Estimates, from a fitted model

For each compound: ML-estimated highest zone-centre phonon frequency [cm⁻¹]; ML-estimated shear modulus G [GPa]; ML-estimated volume per atom V₀ [Å³ per atom]; ML-estimated melting point T_m [kelvins]; ML-estimated Debye temperature [kelvin]
Sb0.42As1.58: 230 27.5 23 834 245
Cs2F6InLi: 520 17.1 17.3 1066 241
O9Si3SrZr: 1100 56 13.5 1899 558
LaTaSnO6: 790 65 13.8 2087 408
NaCaPSe4: 440 13.0 26 970 207
GeMg2S4: 440 29.9 20 1392 375
Li2BeBr4: 510 9.1 24 629 187
RbSbTe3: 190 8.6 38 731 133
Ge2MgO5: 880 83 10.5 1701 615
Ag2O3Pd: 580 23.2 12.7 1025 222
Ga3N8: 1600 40.5 13.0 863 440
CdNi3O6: 640 49.1 10.5 1426 397
Os2Re: 190 244 14.2 3180 456
VYS4 (I41/amd): 490 22.2 22 1493 295
Ba2Ca2As2O (I4/mmm): 340 31.1 27 1714 258
CaO14Sr3Ta4: 900 78 13.5 1940 425
Rb3NbF8: 570 12.0 17.7 848 222
Cs3N: 280 3.83 44 571 86.5
AgO2Sm: 580 29.6 17.6 1996 258
AgAuC2: 1600 27.2 15.9 1032 211
Al3C3Ho2Mo4: 650 94 14.8 2097 427
VCoO4: 920 58 11.3 1453 515
Ta7Zn4C3.92N0.08: 710 110 13.8 2197 382
LaSeBr (P21/c): 210 20.1 30 1436 199
Zn0.9Mg0.1Se: 290 26.6 23 1609 271
Tl4MnCl6: 200 9.3 29 681 140
Si2Ta3 (P4/mbm, #127): 480 129 15.6 2837 403
P0.95As0.05Br5 (Pbcm, #57): 450 4.67 33 318 117
Eu2NiO6Ru: 640 63 11.5 1748 385
Ba5P8: 430 21.0 29 1465 243
Ce4O7Si2Te3: 730 41.6 18.3 2007 304
As2H24Mn3N12O8: 2900 11.6 9.2 521 341